Values estimated by a neural network for materials that may not exist (not calculations):

Calculations on the ZnxCd1−xSe (x = 0.375)/AlP heterojunction on Al0.5625Ga0.4375As(001) with ML-HSE06 + SOC (remark: this method failed a lab check) yield a band offset CBM(second layer) − CBM(first layer) of 0.25 eV.
With ML-r²SCAN with HSE06's shift, we obtain for amorphous silicon yttrium oxynitride (Y/(Si+Y) = 0.23, N/(N+O) = 0.52) (remark: a learned potential made the glass; this method failed a lab check) a predicted Tauc bandgap Eg of 4.66 eV.
Calculations on Hf3Ti3Si2N8 (space group No. 160) with ML-r²SCAN yield a bulk modulus B0 of 220 GPa.
With ML-r²SCAN with HSE06 band edges, we obtain for a MnCoSi/Ge(001) stack (remark: this method failed a lab check) an electron Schottky barrier of 0.52 eV.
With ML-HSE06 + SOC, we obtain for the Si1−xGex (x = 0.84375)/Si1−xGex (x = 0.8125) heterojunction on Si(001) (remark: this method failed a lab check) a band offset CBM(second layer) − CBM(first layer) of -0.01 eV.
With ML-HSE06 + SOC, we obtain for the InxGa1−xAs (x = 0.3125)/AlAs1−xPx (x = 0.4375) heterojunction on InP(001) (remark: this method failed a lab check) a band offset VBM(first layer) − VBM(second layer) of 0.54 eV.
With ML-r²SCAN+rVV10, we obtain for Ca3SnO (space group No. 221) a bulk modulus B0 of 62 GPa.
With ML-r²SCAN+rVV10, we obtain for PdTi2Se2S4 (space group No. 12) a plasma frequency ωp of 1.33 eV.
Calculations on a-As0.58Ga0.42 with ML-HSE06 (remark: a learned potential made the glass) yield a predicted bandgap without tail states of 1.95 eV.
Calculations on the (2-1-12) KLiSeF6 surface (space group No. 149) (from the bulk band edges) with ML-HSE06 yield an ionization energy of 7.72 eV.
With ML-r²SCAN, we obtain for S and Ca on each other's sites in Ca4S3 (space group No. 166) (charge: 0) an antisite pair formation energy (nearby sites) of 6.66 eV.
With ML-r²SCAN+rVV10, we obtain for Ta(110) in contact with TaN(11−20) (ε-TaN structure) (remark: this method failed a lab check) an interfacial cleavage energy of 4.01 J/m2.
With ML-r²SCAN, we obtain for Zn3In4Sn2PdO15 (space group Amm2) an electron effective mass m* of 0.38 m_e.
Calculations on the (1 0 0) K3NaCd2Mo4O16 surface (space group No. 15) with ML-r²SCAN yield a surface energy γ of 0.38 J/m2.
Calculations on the (10-13) ZrCr3Ge2 surface (space group No. 194) with ML-r²SCAN yield a WF of 4.03 eV.
Calculations on Sr2CrInSi4Pt4 (space group P-4m2) with ML-r²SCAN yield a predicted electronic band gap of 0.00 eV.
With ML-r²SCAN, we obtain for Bi(N3)3 (space group P-1) a G of 11.6 GPa.
With ML-r²SCAN+rVV10, we obtain for 1L-HfSe2 in contact with TaC(100) an unrelaxed separation energy per unit area of 0.92 J/m2.
Calculations on K2SiS3 (space group C2/m) with ML-r²SCAN and r²SCAN+rVV10 yield a low-frequency dielectric constant of 6.6.
With ML-r²SCAN with HSE06's shift, we obtain for a-Lu0.83Sn0.17O1.58 (remark: a learned potential made the glass; this method failed a lab check) a predicted Tauc bandgap Eg of 4.10 eV.
With ML-r²SCAN+rVV10, we obtain for Ga4SiPTe2 (space group No. 10) a plasma frequency ωp of 4.02 eV.
With ML-r²SCAN0, we obtain for Ac2Tm2Be3O9 (space group Cm) a low-frequency dielectric constant of 21.0.
Calculations on Au2Bi on Si(111), with segregated S with ML-r²SCAN with HSE06 band edges (remark: this method failed a lab check) yield an electron Schottky barrier of 0.55 eV.
With ML-r²SCAN, we obtain for CaZnS2 (space group P3m1) a G of 23.4 GPa.